hexagonal MoTe<sub>2</sub>(0001) covered by rhombohedral Bi<sub>4</sub>Te<sub>3</sub>(10-14)
functional: ML-r²SCAN+rVV10 with HSE06 band edges
valence offset (film less substrate): 0.71 eV

Sn<sub>3</sub>GaIr<sub>4</sub>Ca<sub>2</sub> [No. 115]
functional: ML-DFT-r2SCAN
plasma frequency: 3.74 eV

Ru(0001) on Cu<sub>2</sub>O(111)
functional: ML-r²SCAN+rVV10
remark: this method failed a lab check
work of separation: 2.68 J/m²

Au(111) on Sr<sub>2</sub>TiO<sub>4</sub>(001)
functional: ML-r²SCAN+rVV10 with HSE06 band edges
electron barrier: 2.09 eV

Mn8NiGe [Cmmm], (111) surface
functional: ML-DFT-r2SCAN
work function: 3.95 eV

Al<sub>25</sub>Ge<sub>9</sub>Te<sub>27</sub>Se<sub>39</sub> glass
functional: ML-DFT-HSE06
remark: a learned potential made the glass
predicted gap without tail states: 1.96 eV

AlRu<sub>4</sub>Si<sub>3</sub> [No. 123]
functional: ML-DFT-r2SCAN
bulk modulus: 267 GPa

1L-MoSe<sub>2</sub> contacted by Zr(0001)
functional: ML-r²SCAN+rVV10 with HSE06 band edges
remark: this method failed a lab check
electron barrier: 0.72 eV